formula, symmetry, system, functional, remark, result
kesterite SnBeCu2Se4, -, Li_{Be} center, ML-r2SCAN with HSE06 band edges, further charges may be stable, transition level above valence band (0/-1) 0.04 eV
RuFe3Ti2, P63/mmc, -, ML-DFT (r2SCAN), -, shear modulus 76 GPa
P63/mmc Nb2AlC(0001) on R-3m Tl2O(0001), -, -, ML-r2SCAN+rVV10 with HSE06 band edges, this method failed a lab check, electron barrier -0.17 eV
PtLaSi3, I4mm, -, ML-DFT (r2SCAN), -, bulk modulus 124 GPa
CuNiAs, P4/nmm, (101) slab, ML-DFT (PBEsol), -, surface energy 0.97 J/m²
V2BrI3, P21/m, (201) surface, ML-r2SCAN+rVV10, -, surface energy 0.24 J/m²
AlZn2CuSe4, I-42m, H_{i} center, "an ML model of the study of a defect (r2SCAN, against HSE06's band edges)", further charges may be stable, "defect's formation energy in mid-gap, under the growth that favours it 2.00 eV"
FrZn6Ge2SbP6, C2, (130) surface, ML-DFT (r2SCAN), -, ionization potential 4.36 eV
ScPd on ZnTe(001), -, -, ML-DFT (r2SCAN), -, interface energy 0.07 J/m²
MnKHP3O10, P-1, -, ML-r2SCAN+U, -, estimated band gap 1.53 eV
distorted antiperovskite Ca3AsN, -, -, ML-r2SCAN+rVV10, -, shear modulus 47.4 GPa
CsAuBr4, C2/c, (111) surface, ML-r2SCAN+rVV10, -, ionization potential 6.80 eV
TaCoCu2O6, C2/m, -, ML-r2SCAN+U, -, hole mass 4.1 m_e
ScP deposited on 4H-SiC (0001), -, -, ML-r2SCAN with HSE06 band edges, this method failed a lab check, electron barrier 1.46 eV
"Fm-3m CoSi2(111) on Cmc21 Si2N2O(110), fit 2", -, -, ML-r2SCAN+rVV10, this method failed a lab check, work of separation 1.90 J/m²
LiHg2InS4, I-42m, (102) surface, ML-DFT (r2SCAN), -, ionization potential 6.13 eV